Estimates for ideal, clean interfaces

Task: estimate the ML-predicted r2SCAN+rVV10 result for BAs(110) (F-43m) with a SnF4(001) (I4/mmm) overlayer.
Answer: work of separation 0.35 J/m²

Q: What does ML-predicted r2SCAN+rVV10 give for SrS(100) (Fm-3m) with a Pd2B(010) (Pnnm) overlayer (remark: this method failed a lab check: work of separation)?
A: The work of separation is 1.07 J/m².

Task: estimate the ML-predicted r2SCAN+rVV10 result for CoAl2O4(100) (Fd-3m) with a NaCl(110) (Fm-3m) overlayer.
Answer: work of separation 1 J/m²

Q: What does ML-predicted r2SCAN+rVV10 give for CaZrO3(100) (Pnma) with a Pd2B(010) (Pnnm) overlayer (remark: this method failed a lab check: work of separation)?
A: The work of separation is 1.26 J/m².